formula; theory; interface dipole Δ [eV]
OsSb2(110) [Pnnm] covered by BeSe(110) [F-43m]; ML-r²SCAN+rVV10; 0.39